Task: estimate the ML-r²SCAN+rVV10 with HSE06 band edges result for I4/mmm Pt2Si(100)/I-4 Cu2ZnGeTe4(001) (remark: this method failed a lab check).
Answer: φ_Bn 0.1 eV

Q: What does ML-HSE06 give for AgCd2GaTe4 (Pmn21)?
A: The estimated bandgap energy is 1.5 eV.

Q: What does ML-RPBE give for the (010) facet of AuNi2La2 (Cmce)?
A: The E_ads(C) from RPBE is 2.4 eV.

Q: What does ML-r2SCAN give for NiCs2As2 (Cmcm)?
A: The formation energy from the elements is -0.5 eV atom⁻¹.

Q: What does ML-r²SCAN with hybrid band edges give for amorphous Hf0.1Ti0.9O2 deposited on GaN (remark: a learned potential made the glass; this method failed a lab check)?
A: The CBO (barrier for electrons) is 0.7 eV.

Q: What does ML-r2SCAN give for CaBaF4 (Pnma) (remark: without LO-TO splitting)?
A: The ω_max(Γ) is 404 cm-1.

Q: What does ML-HSE06 give for the (010) surface of Na3Th(PO4)(P2O7) (P-1) (from the bulk band edges)?
A: The IP is 7.9 eV.

Q: What does ML-r²SCAN+rVV10 with HSE06 band edges give for P42/mnm MoO2(001)/Pm-3m KMgF3(100) (remark: this method failed a lab check)?
A: The φ_Bn is 3.7 eV.

Q: What does ML-r²SCAN, quasi-harmonic to first order give for Sr2ScHO3 (P4/nmm)?
A: The average linear CTE at 300 K (r2SCAN) is 12 ppm/°C.

Q: What does ML-HSE06, on the structure from r²SCAN+rVV10 give for IrSiS (P21/c)?
A: The high-frequency dielectric constant (HSE06) is 12.

Task: estimate the ML-r²SCAN+rVV10 result for monolayer HfSe2 on ZrSiS.
Answer: energy per unit area to separate the interface into unrelaxed slabs 0.3 J m-2

Q: What does ML-r2SCAN give for ZnPt4Ca2Ge3 (P-4m2)?
A: The K_0 is 119 GPa.

Task: estimate the ML-r²SCAN+rVV10 with HSE06 band edges result for Li on Mg's site in MgHgSe2 (I-42d) (in the growth that favours it most) (remark: further charges may be stable).
Answer: formation energy for E_F in the middle of the band gap 0.3 eV

Task: estimate the ML-DD-RSH-CAM result for N on O's site in CaPbO3 (C2) (remark: further charges may be stable).
Answer: acceptor ionization energy (0/1−) 2.7 eV

Task: estimate the ML-r2SCAN result for Bi3YO6 (R-3m).
Answer: elastic shear modulus 30 GPa

Q: What does ML-r²SCAN+rVV10 give for glassy Si0.85Y0.09Al0.06O0.77N0.77 (remark: a learned potential made the glass)?
A: The E-modulus is 156 GPa.